{"formula": "LiMn6Cu7", "sg": "C2/m, monoclinic", "xc": "ML-HSE06", "estimated band gap [eV]": 0.00}
{"formula": "glassy Zn14.3Ga10.6Sn10.6In5.3O59.3", "xc": "ML-r²SCAN", "remark": "a learned potential made the glass", "static relative permittivity": 14.0}
{"formula": "ErZn18Rh2", "sg": "P4/mbm, tetragonal", "xc": "ML-r²SCAN", "rigidity modulus [GPa]": 52}
{"formula": "amorphous SiO2–HfO2 dielectric stack incorporating a layer of Ge–Al–O with cation fractions of 75% Ge and 25% Al", "xc": "ML-r²SCAN", "remark": "a learned potential made the glass; this method failed a lab check; the HfO2 is largely crystalline", "threshold-voltage change (ΔV_TH) [V]": 0.022}